trigonal ordered InSb0.125P0.875 (11-20) (P3m1), from the bulk band edges by ML-hybrid DFT (HSE06) -> ionization potential (IP) 5.13 eV
tetragonal indium (I4/mmm), Ga at infinite dilution by ML-DFT (r2SCAN) -> enthalpy of solution from the pure element 0.41 eV
tetragonal Sr2MgPd4Ga3 (P-4m2) by ML-DFT (r2SCAN) -> bare plasma frequency ωpl 4.71 eV
orthorhombic Sr2HfO4 (Pbca) by ML-r²SCAN, quasi-harmonic to first order -> mean linear thermal expansion coefficient at 300 K from r2SCAN 8.2 ppm/°C
Ni2InO5 (P21/m) by ML-DFT (r2SCAN) -> average LTC at 300 K excluding isotope scattering, from r2SCAN Boltzmann transport calculations 7.3 W/m·K
tetragonal Ce3ScNi2PRh (P4/mmm), Rh_i migration, path: the easiest by ML-r²SCAN on a learned potential's paths -> E_mig 0.60 eV
orthorhombic NaAl5Si2O12 (211) (Pbam), from the bulk band edges by ML-hybrid DFT (HSE06) -> ionization potential (IP) 8.69 eV
monoclinic Ca2P2S6 (P21/c), interchange of one P atom and one S atom, charge: 0 by ML-DFT (r2SCAN) -> E_f (close antisite pair) 4.14 eV
orthorhombic Pd3Sn2 (Cmcm) by ML-DFT (r2SCAN) -> bare plasma frequency ωpl 5.28 eV
Mg2SnGeP4 (I-4), O on P's site, in the growth that favours it most by ML-r²SCAN with HSE06 band edges (remark: further charges may be stable) -> formation energy (EF = Eg/2) 2.57 eV
triclinic C8H14N4O4 (P-1) by ML-r²SCAN+rVV10 -> hole effective mass 7.9 m₀
(SiO2)0.947(Sc2O3)0.053 glass by ML-DFT (r2SCAN) (remark: a learned potential made the glass) -> estimated band gap including tail states 4.82 eV